Surrogate-model predictions

## hafnium oxide in P2_1/c, Fe hopping between interstitial positions, monoclinic, charge state +2
ML-r2SCAN results
migration barrier: 3.51 eV

## SrTiO3 in I4/mcm, F migration by the vacancy mechanism, tetragonal, on O's site, paired with a vacancy of O, charge +3
ML-estimated r2SCAN results
migration barrier: 0.88 eV

## alumina in C2/m, Fe hopping between interstitial positions, θ-phase, charge state +2
ML-predicted HSE06 results
migration barrier: 0.59 eV

## C in Fd-3m, Lu migration by the vacancy mechanism, diamond-cubic, on C's site, paired with a vacancy of C, charge +3
ML-predicted r2SCAN results
migration barrier: 8.8 eV

## cadmium telluride in F-43m, Sn hopping between interstitial positions, zinc-blende, charge state +2
estimated r2SCAN results
migration barrier: 0.9 eV

## AlAs in F-43m, Sn migration by the interstitial mechanism, zinc-blende, charge 0
ML-predicted HSE06 results
migration barrier: 1.01 eV

## silicon carbide in F-43m, diffusion of the F_{C}-Va_{C} complex, 3C, charge state +1
ML-r2SCAN results
migration barrier: 4.33 eV

## gallium nitride in P6_3mc, diffusion of the Cd_{Ga}-Va_{Ga} complex, wurtzite, charge state -4
surrogate r2SCAN results
migration barrier: 2.21 eV

## titanium nitride in Fm-3m, diffusion of the F_{Ti}-Va_{Ti} complex, rock-salt
surrogate r2SCAN results
migration barrier: 3.2 eV

## gallium antimonide in F-43m, Lu hopping between interstitial positions, zinc-blende, charge state +3
ML-r2SCAN results
migration barrier: 1.35 eV

## fluorite-type CoSi2 in Fm-3m, #225, Na–vacancy pair moving on the Co sublattice
ML-estimated r2SCAN results
migration barrier: 3.09 eV

## beryllium oxide in P6_3mc, Ti hopping between interstitial positions, wurtzite, charge state +2
surrogate r2SCAN results
migration barrier: 1.49 eV

## zinc selenide in F-43m, diffusion of the Nb_{Zn}-Va_{Zn} complex, zinc-blende, charge state -2
ML-HSE06 results
migration barrier: 1.66 eV

## zirconia in P4_2/nmc, W hopping between interstitial positions, tetragonal, charge state +6
estimated HSE06 results
migration barrier: 3.07 eV

## germanium in Fd-3m, Cl hopping between interstitial positions, diamond-cubic, charge state -1
estimated r2SCAN results
migration barrier: 1.11 eV

## yttrium oxyfluoride in R-3m, Br hopping between interstitial positions, rhombohedral, charge state +1
ML-r2SCAN results
migration barrier: 1.36 eV

## BAs in F-43m, Ta migration by the interstitial mechanism, zinc-blende, charge -1
ML-r2SCAN results
migration barrier: 2.64 eV

## indium oxide in Ia-3, Ta hopping between interstitial positions, bixbyite, charge state +2
ML-estimated r2SCAN results
migration barrier: 1.74 eV

## silica in P3_221, Fe hopping between interstitial positions, α-quartz, charge state 0
ML-predicted r2SCAN results
migration barrier: 0.38 eV

## gallium oxide in C2/m, Cr hopping between interstitial positions, β-phase, charge state +1
ML-estimated HSE06 results
migration barrier: 0.32 eV

## indium phosphide in F-43m, Pt hopping between interstitial positions, zinc-blende, charge state 0
ML-r2SCAN results
migration barrier: 0.79 eV

## zirconium silicate in I4_1/amd, Sn hopping between interstitial positions, zircon-type, charge state +2
surrogate r2SCAN results
migration barrier: 0.76 eV

## Si3N4 in P63/m, Mn migration by the interstitial mechanism, β-phase, charge +1
surrogate HSE06 results
migration barrier: 0.19 eV

## tin monoxide in P4/nmm, Mo hopping between interstitial positions, tetragonal, charge state +3
ML-predicted r2SCAN results
migration barrier: 1.21 eV

## HfZrO4 in Pc, P migration by the interstitial mechanism, ordered ferroelectric, charge +1
estimated r2SCAN results
migration barrier: 1.04 eV

## germanium dioxide in P4_2/mnm, Ga hopping between interstitial positions, rutile, charge state +1
ML-estimated HSE06 results
migration barrier: 0.58 eV

## magnesium oxide in Fm-3m, N hopping between interstitial positions, rock-salt, charge state 0
ML-estimated HSE06 results
migration barrier: 1.62 eV

## lithium tantalate in R3c, diffusion of the I_{O}-Va_{O} complex, rhombohedral, charge state +3
ML-r2SCAN results
migration barrier: 2.59 eV

## tungsten diselenide in P6_3/mmc, Ca hopping between interstitial positions, bulk 2H, charge state +2
ML-r2SCAN results
migration barrier: 1.51 eV

## Si in Fd-3m, As migration by the vacancy mechanism, diamond-cubic, on Si's site, paired with a vacancy of Si, charge +2
estimated r2SCAN results
migration barrier: 1.62 eV

## Cu2O in Pn-3m, Fe migration by the interstitial mechanism, cuprite, charge +3
ML-predicted r2SCAN results
migration barrier: 0.62 eV

## zinc telluride in F-43m, diffusion of the Nb_{Zn}-Va_{Zn} complex, zinc-blende, charge state +1
ML-estimated r2SCAN results
migration barrier: 1.57 eV